trigonal Pt4Hf3S14 [#147], evaluated at temperature T = 300 K / ML-r²SCAN+rVV10 / isotopically pure lattice thermal conductivity 13.0 W/(m K)
Ca7Pd3O2 [I4/mmm], (107) surface / ML-r²SCAN+rVV10 / surface energy 0.85 J/m2
monoclinic Sr2Zn(BO3)2 [#14] / ML-HSE06 / estimated band gap 5.60 eV
orthorhombic Zr4RhGa [#47] / ML-r2SCAN / estimated band gap 0.00 eV
glassy 52.3Y2O3·27.1Al2O3·7.5Ta2O5·13.1SiO2 / ML-HSE06 (remark: a learned potential made the glass) / estimated gap with tail states 5.21 eV
glassy Si0.6La0.27Al0.13O0.79N0.673 / ML-r²SCAN+rVV10 (remark: a learned potential made the glass) / Young's modulus 119 GPa
film of ScIr on silicon(111) / ML-r²SCAN with HSE06 band edges (remark: this method failed a lab check) / electron barrier 0.30 eV
Pm-3n tungsten(110) on F-43m gallium antimonide (100), lattice match 2 / ML-r²SCAN+rVV10 (remark: this method failed a lab check) / work of separation 3.43 J/m²
amorphous SiO2/HfO2 with an oxide layer of 75% Ac and 25% B / ML-r2SCAN (remark: a learned potential made the glass; this method failed a lab check; the HfO2 is largely crystalline) / threshold shift -0.541 V
glassy Hf0.57Zr0.43O1.687N0.209 / ML-r2SCAN (remark: a learned potential made the glass) / static dielectric constant 22.8
orthorhombic Rb7SrNbS7 (113) surface [#67] / ML-r²SCAN+rVV10 / ionization energy 3.20 eV
Ima2 Ca2Ga2O5(010) on P-31m PbSb2O6(11-20) / ML-r²SCAN+rVV10 (remark: this method failed a lab check) / work of separation 1.94 J/m²